Calculated results with some random noise added

monoclinic HfO2, Al_Hf-Y_Hf pair
functional: approximate HSE06
pair binding energy at total charge -2: -0.07 eV